Surrogate-model predictions

We ran estimated HSE06 on Cr in interstitial configuration in the +1 charge state in polar orthorhombic HfO2 and found that its hopping barrier for long-range diffusion is 2.71 eV.
When the Mo_La-Na_i pair in hexagonal La2O3 is calculated with surrogate HSE06 (remark: shallow levels aren't counted), the energy of the +1/0 transition below the conduction band bottom is 1.14 eV.